{"compound": "Bi2Ge4O11", "space_group": "Cm", "system": "Bi–Ge antisite pair, charge: 0", "method": "ML-r2SCAN meta-GGA", "energy to exchange two nearby atoms [eV]": 2.10}
{"compound": "Cr2Mo3RuN5(201) surface", "space_group": "P2/m", "method": "ML-r2SCAN meta-GGA", "surface energy [J/m2]": 2.39}
{"compound": "La2Te3", "space_group": "R-3c", "method": "ML-r²SCAN+rVV10", "hole mass [m_e]": 1.14}
{"compound": "PbSn3O8", "space_group": "Cmmm", "system": "Cl_O", "method": "ML-r²SCAN with HSE06 band edges", "remark": "further charges may be stable", "transition level above valence band (+1/0) [eV]": 2.07}
{"compound": "Ti4Cu3Sn2O12", "space_group": "Cmmm", "method": "ML-r²SCAN+U", "bulk modulus [GPa]": 144}
{"compound": "Ba3CaCu3As5", "space_group": "P1", "system": "As–Cu antisite pair, charge: 0", "method": "ML-r2SCAN meta-GGA", "energy to exchange two nearby atoms [eV]": 1.63}
{"compound": "SiTc3N4", "space_group": "P-3m1", "method": "ML-HSE06 hybrid DFT", "predicted band gap [eV]": 0.00}
{"compound": "amorphous Sn65B35 oxide", "method": "ML-r²SCAN+rVV10", "remark": "a learned potential made the glass", "Young's modulus [GPa]": 102}
{"compound": "amorphous Al37P29Si21K13 oxide", "method": "ML-r²SCAN+rVV10", "remark": "a learned potential made the glass", "formation energy [eV/atom]": -2.85}
{"compound": "In0.75Al0.25As0.3125P0.125Sb0.5625/Hg0.3125Mg0.6875S0.125Te0.875 interface, strained to CdTe (001)", "method": "ML-HSE06+SOC", "remark": "this method failed a lab check", "electron barrier from the first layer into the second [eV]": 0.49}
{"compound": "ScSb3W3Se9S3", "space_group": "R-3m", "system": "neutral V_Se, Se-rich limit", "method": "ML-r²SCAN+rVV10", "formation energy [eV]": 2.58}
{"compound": "film of cubic GaN(110) on cubic NaBr(100)", "method": "ML-r²SCAN+rVV10 with HSE06 band edges", "valence offset (film less substrate) [eV]": 1.21}
{"compound": "Sr3Sn2Te6", "space_group": "R-3c", "system": "H_i", "method": "an ML model of the study of a defect (r²SCAN, against HSE06's band edges, with one trapped carrier's self-interaction removed)", "remark": "further charges may be stable", "defect's formation energy in mid-gap, under the growth that favours it [eV]": 1.35}
{"compound": "B2Sb2AsC4", "space_group": "C2", "method": "ML-r2SCAN meta-GGA", "formation energy [eV/atom]": -0.01}
{"compound": "RbNiCl3", "space_group": "Pm-3m", "method": "ML-r²SCAN+rVV10", "remark": "without LO-TO splitting", "highest zone-center phonon frequency [cm-1]": 258}
{"compound": "Al0.25Ga0.75As/Hg0.125Mg0.875Te interface, strained to Ge (110)", "method": "ML-HSE06+SOC", "remark": "this method failed a lab check", "electron barrier from the first layer into the second [eV]": -0.09}